Calculated results with some random noise added

1. diamond cubic Si in Fd-3m, C on Si's site next to interstitial Fe: approximate HSE06 +1/0 ionization level above the VBM 1.16 eV
2. wurtzite GaN, complex of beryllium replacing a gallium atom and calcium substituting for gallium: approximate HSE06 transition level above valence band (0/-1) 0.9 eV
3. monoclinic HfO2, C_O-La_Hf complex: approximate HSE06 transition level above valence band (-1/-2) 3.32 eV
4. monoclinic ZrO2, Al_Zr-V_O complex: approximate HSE06 +1/0 thermodynamic level (from VBM) 3.44 eV
5. Hf0.5Zr0.5O2 in hafnia's polar orthorhombic form, with Hf and Zr in alternate (001) planes, Ti on the Hf site beside Ga replacing a Hf atom: approximate HSE06 location of ε(-2/-3) above the valence band edge 4.86 eV
6. 4H-SiC, complex of nitrogen at a carbon site and phosphorus substituting for carbon: approximate HSE06 thermodynamic +2/+1 level above the valence band 2.52 eV
7. rutile SnO2, nearest-neighbor pair of a V_O vacancy and Nb in place of one Sn atom: approximate HSE06 (remark: at or just beyond a band edge in HSE06) E(+1/0) − E_VBM 3.44 eV
8. theta-Al2O3, first-neighbour pair formed by an empty Al lattice site and one N atom in place of a host O atom: approximate HSE06 (remark: N_O–v_Al(+2) can rearrange into a lower defect; N_O–v_Al can rearrange into a lower defect) ε(+3/+2) referenced to the valence band edge 1.59 eV